Neural-network predictions for known or invented materials:

ML-DFT (r2SCAN) gives LaPdCu4 [F-43m] an Im ε_inter at ħω = 0.75 eV of 55. ML-DFT (r2SCAN) gives Mg2Ir [I4/mmm] an Im ε_inter at ħω = 0.75 eV of 9.2. ML-DFT (r2SCAN) gives Ra2Eu2Ge2O [P4mm] a net magnetization of 0.861 μB per atom. ML-r2SCAN+rVV10 predicts that Ag2InAsSe4 [I-4] has a splitting of the top two valence bands of 0.701 eV. ML-r2SCAN+rVV10 predicts that melt-quenched amorphous Sb71S20Te9 (remark: a learned potential made the glass) has a ⟨CN⟩ of 2.8. ML-DFT (r2SCAN) gives Ga2S3 [I41/amd] an absolute infrared intensity of the most intense band of 568 km/mol. ML-hybrid DFT (HSE06) gives BaAgSnTe3 [P21/m] a predicted band gap including spin-orbit coupling of 0.01 eV. ML-DFT (r2SCAN) predicts that Hf4CuZn [P4/mmm] has an Im ε_inter at ħω = 2 eV of 19.9. ML-r2SCAN+U predicts that LiNiNbO4 [P4322] has an E(VB) − E(VB−1) in the spin channel of the valence-band maximum of 0.002 eV. ML-DFT (r2SCAN) predicts that Ba2Mg6Mn6Te3Se3O10 [P3m1] has an absolute infrared intensity of the most intense band of 3735 km/mol. ML-r2SCAN+rVV10 predicts that the perovskite Ti3AlN(110)/hexagonal BN(0001) interface has an interface dipole of 0.86 eV. ML-DFT (r2SCAN) predicts that Lu2SbMo2AsO12 [Pmn21] has a d ln μ/d ln V of the magnetic moment μ of 0.19.